Output of a DFT surrogate for known or invented materials:

When cubic Y₂O₃(110) on top of tetragonal Ca₄Sb₂O(001) is calculated with ML-r²SCAN+rVV10 with HSE06 band edges, the valence band offset Ev(Y₂O₃) − Ev(Ca₄Sb₂O) is -3.97 eV.

We ran ML-r²SCAN+rVV10 with HSE06 band edges on a Fe(110) coating on BaF₂(110) and found that its Schottky barrier to the conduction band is 2.97 eV.

When Cs₂NaAgF₆ (Fm-3m, #225) is calculated with ML-hybrid DFT (HSE06), the high-frequency dielectric constant ε∞ is 2.61.

We ran ML-DFT (r2SCAN) on the a-Al₂O₃–ZrAu interface (remark: a learned potential made the glass; this method failed a lab check) and found that its effective work function of the metal on the dielectric is 3.90 eV.

We ran ML-r²SCAN with HSE06 band edges on a fluorine-on-oxygen substitution (F_O) in holmium arsenate (I4₁/amd, #141) (at the allowed chemical potentials that minimize its formation energy) (remark: further charges may be stable) and found that its defect formation energy at mid-gap is 1.25 eV.

When ScIrC (P4₂/mmc, #131) is calculated with ML-DFT (r2SCAN), the estimated energy band gap is 0.00 eV.

When a neutral palladium vacancy defect (v_Pd) in Sr₃Pd₂ (P4/mbm, #127) (palladium chemical potential at its upper limit) is calculated with ML-DFT-PBEsol, the defect formation energy is 1.22 eV.

When Hg0.125Zn0.875Se/MgSe on InP(001) is calculated with ML-HSE06 + SOC (remark: this method failed a lab check), the valence band offset Ev(Hg₀.₁₂₅Zn₀.₈₇₅Se) − Ev(MgSe) is 1.06 eV.

When rhombohedral RbErO₂(0001) on SiC(100) (F-43m) is calculated with ML-r²SCAN+rVV10 (remark: this method failed a lab check), the interfacial work of separation is 0.52 J/m^2.

When a (011)-oriented surface of Mg₂BiGaS₅ (Pnma, #62) (from the bulk band edges) is calculated with ML-r²SCAN+rVV10, the ionization potential (IP) is 6.04 eV.

We ran ML-DFT (r2SCAN) on Ti7Pd9Sn9 (P-4n2) and found that its compression modulus is 122 GPa.

When hexagonal YSi₂(11-20) on C54 RuAl₂(001) is calculated with ML-r²SCAN+rVV10 (remark: this method failed a lab check), the interfacial work of separation is 2.29 J/m^2.